Surrogate-model predictions

{"formula": "RbCaF₃ (100) [Pm3̄m] deposited on BP (100) [F4̄3m]", "xc": "ML-estimated r2SCAN+rVV10", "work of separation (WoS) [J/m2]": 1.04}
{"formula": "YSi₂ (001) [I4₁/amd] deposited on LaAlO₃ (110) [Pm3̄m]", "xc": "ML-estimated r2SCAN+rVV10", "remark": "this method failed a lab check: work of separation", "work of separation (WoS) [J/m2]": 1.22}
{"formula": "Nb (100) [Im3̄m] deposited on NbTe₄ (110) [P4/mcc]", "xc": "ML-estimated r2SCAN+rVV10", "work of separation (WoS) [J/m2]": 2.63}
{"formula": "LaRu₂ (110) [Fd3̄m] deposited on Na₂PtO₂ (001) [Immm]", "xc": "ML-estimated r2SCAN+rVV10", "remark": "this method failed a lab check: work of separation", "work of separation (WoS) [J/m2]": 1.45}
{"formula": "Mo₃Te₄ (011̄2) [R3̄] deposited on LiZnN (100) [F4̄3m]", "xc": "ML-estimated r2SCAN+rVV10", "remark": "this method failed a lab check: work of separation", "work of separation (WoS) [J/m2]": 0.66}
{"formula": "Im-3m K(110) on P6/mmm HfB2(0001)", "xc": "ML-estimated r2SCAN+rVV10", "work of separation (WoS) [J/m2]": 1.49}
{"formula": "Ga₂O₃ (101̄1) [R3̄c] deposited on RbBr (100) [Fm3̄m]", "xc": "ML-estimated r2SCAN+rVV10", "work of separation (WoS) [J/m2]": 0.45}
{"formula": "Zr₅Te₄ (110) [I4/m] deposited on Ag₂ZnSnS₄ (001) [I4̄2m]", "xc": "ML-estimated r2SCAN+rVV10", "remark": "this method failed a lab check: work of separation", "work of separation (WoS) [J/m2]": 0.8}
{"formula": "Al (110) [Fm3̄m] deposited on YSi₂ (001) [I4₁/amd]", "xc": "ML-estimated r2SCAN+rVV10", "work of separation (WoS) [J/m2]": 1.91}
{"formula": "Ir (110) [Fm3̄m] deposited on AlP (110) [F4̄3m]", "xc": "ML-estimated r2SCAN+rVV10", "remark": "this method failed a lab check: work of separation", "work of separation (WoS) [J/m2]": 3.96}
{"formula": "W₂C (101) [Pbcn] deposited on ThNi₂ (101̄0) [P6/mmm]", "xc": "ML-estimated r2SCAN+rVV10", "work of separation (WoS) [J/m2]": 5.16}
{"formula": "NbAs (101) [I4₁md] deposited on Nb₄AlC₃ (0001) [P6₃/mmc]", "xc": "ML-estimated r2SCAN+rVV10", "work of separation (WoS) [J/m2]": 3.72}
{"formula": "TmMg (110) [Pm3̄m] deposited on Ti₆Ge₅ (110) [Ibam]", "xc": "ML-estimated r2SCAN+rVV10", "work of separation (WoS) [J/m2]": 2.77}
{"formula": "TaSi₂ (101̄0) [P6₄22] deposited on YbIn (110) [Pm3̄m]", "xc": "ML-estimated r2SCAN+rVV10", "work of separation (WoS) [J/m2]": 2.49}
{"formula": "R-3m LiPb(10-11) on Pnma Sr2Ge(001)", "xc": "ML-estimated r2SCAN+rVV10", "remark": "this method failed a lab check: work of separation", "work of separation (WoS) [J/m2]": 0.99}
{"formula": "Co₂FeSi (111) [Fm3̄m] deposited on BeTe (110) [F4̄3m]", "xc": "ML-estimated r2SCAN+rVV10", "remark": "this method failed a lab check: work of separation", "work of separation (WoS) [J/m2]": 1.92}
{"formula": "Sb₂Te (0001) [P3̄m1] deposited on CoSi (100) [P2₁3]", "xc": "ML-estimated r2SCAN+rVV10", "work of separation (WoS) [J/m2]": 1.19}
{"formula": "Ti₃Se₄ (112̄0) [P6₃/m] deposited on TiSi₂ (010) [Cmcm]", "xc": "ML-estimated r2SCAN+rVV10", "work of separation (WoS) [J/m2]": 1.89}
{"formula": "Ni₃Si (100) [Pm3̄m] deposited on W (110) [Im3̄m]", "xc": "ML-estimated r2SCAN+rVV10", "work of separation (WoS) [J/m2]": 5.6}
{"formula": "CoPt (001) [P4/mmm] deposited on Ta₂GaC (0001) [P6₃/mmc]", "xc": "ML-estimated r2SCAN+rVV10", "work of separation (WoS) [J/m2]": 6.04}
{"formula": "Ga (010)/YAlO₃ (010) interface", "xc": "ML-estimated r2SCAN+rVV10", "remark": "this method failed a lab check: a work of adhesion's change between two substrates", "interfacial cleavage energy [J/m2]": 1.84}
{"formula": "Mo₅Si₃ (110) [I4/mcm] deposited on CaCl₂ (010) [Pnnm]", "xc": "ML-estimated r2SCAN+rVV10", "remark": "this method failed a lab check: work of separation", "work of separation (WoS) [J/m2]": 0.74}
{"formula": "Ar (111) [Fm3̄m] deposited on AlPO₄ (0001) [P3₁21]", "xc": "ML-estimated r2SCAN+rVV10", "work of separation (WoS) [J/m2]": 0.2}
{"formula": "RuAl (110)/IrO₂ (101) interface", "xc": "ML-estimated r2SCAN+rVV10", "remark": "this method has passed no lab check, and failed one on pairs that react", "interfacial cleavage energy [J/m2]": 3.66}